Estimates, from a fitted model

For each compound: ML-estimated band-gap energy [eV]; ML-estimated formation enthalpy [eV per atom]; ML-estimated Debye characteristic temperature [kelvins]; ML-estimated linear thermal expansion coefficient [10⁻⁶/K]; ML-estimated bulk modulus [GPa]
Ba₂HoNbCe₀.₀₁₆₂Nd₀.₀₀₁₈O₆.₀₄: 3.79 -3.44 437 7.6 147
CsBaAsS3.68Se0.32: 2.61 -1.24 170 23 20.4
InH₄NF₄ (Pnma): 6.23 -1.64 313 25 25.5
KCl₀.₈₉Br₀.₁₁ (Fm3̄m): 7.91 -2.24 220 39 17.9
Ce₂.₇Ho₀.₃Ag₀.₈₁SnS₇: 1.86 -1.74 260 11 64
LiCuS₄: 1.54 -0.47 345 19 47.5
Li2Hf0.96Si0.04TeO6 (R3): 4.17 -2.39 529 12 129
InHg₂Te₄Ag (I4̄2m): 0.17 -0.23 146 5.7 38.3
RbCuSe₄: 1.27 -0.47 166 26 20.0
KH₂Ag₂SI₄F₃: 2.29 -0.95 125 31 15.9
Hf₀.₄Ti₀.₆Cu₀.₁Se₂: 0.26 -1.26 221 14 44.6
CsYMo₃O₈ (R3̄): 1.16 -2.47 408 10 117
Sr₁₅B₈N₂₅ (R3̄c): 3.06 -1.06 321 13 70
K1.54Mg0.95Ti7.05O16 (I4/m): 3.21 -3.19 552 9 135
Cs2WCl5O: 1.24 -1.83 133 34 13.0
Ca5Ti3F22: 5.81 -3.88 389 5.0 46.9